None of the values below was calculated or measured; each is a machine-learned estimate of what the named method would yield. Some random noise has been added.

If ML-r²SCAN+rVV10 is used for the Ag(111)/VN(001) (rock salt structure) interface after the addition of oxygen at a coverage of 0.92 ML (remark: this method has passed no lab check, and failed one on pairs that react), the resulting interfacial work of separation is 1.4 J/m2.
For an interface holding 3.6e14 boron atoms per square centimetre between Mo(110) and LaAlO3(10-10) (rhombohedral perovskite structure) (remark: not checked against measurements), the relaxed separation work (lower of the values for leaving the impurity on the film or on the substrate) at the ML-r2SCAN level of theory is about 1.0 J/m2.
With exchange and correlation described by ML-r2SCAN, the work of adhesion (energy per area to part the interface into relaxed surfaces, leaving the impurity where the energy is lower) for Al(111) deposited over a sheet density of 7.9e14 carbon atoms per cm² on Li2O(111) (antifluorite structure) (remark: not checked against measurements) is 0.7 J/m2.
The short answer is that the ML-r²SCAN+rVV10 relaxed work of separation (cost per unit area of detaching the film, with the impurity on the more favourable face) for Tl(0001) in contact with W2C(101) (ζ-Fe2N structure) across an interface containing 2.4e14 atoms/cm² of chlorine (remark: this method has passed no lab check, and failed one on pairs that react) is 1.3 J/m2.
Estimated work of separation (relaxed separated slabs minus the joined interface, per unit area, with the impurity on its preferred side) for an interface holding 0.33 ML of hydrogen between W(110) and HfN(110) (rock salt structure) (remark: this method has passed no lab check, and failed one on pairs that react) (ML-r²SCAN+rVV10): 3.07 J/m2.
The work of separation obtained with ML-r2SCAN for ZrO2(101) (tetragonal zirconia structure) coated with Ta(110), with zirconium at 0.56 monolayer coverage at the boundary (remark: not checked against measurements) is 1.9 J/m2.
System: the Cd(0001)/B-terminated HfB2(0001) (aluminium diboride structure) stack with 3.9 atoms of chlorine per square nanometre between the layers (remark: this method has passed no lab check, and failed one on pairs that react); functional: ML-r²SCAN+rVV10; work of separation (relaxed separated slabs minus the joined interface, per unit area, with the impurity on its preferred side): 1.6 J/m2.
At the ML-r2SCAN level, the work of adhesion (energy per area to part the interface into relaxed surfaces, leaving the impurity where the energy is lower) for an interface holding 8.1e14 nitrogen atoms per square centimetre between Pb(001) and NiSi(011) (MnP structure) (remark: not checked against measurements) is 0.8 J/m2.
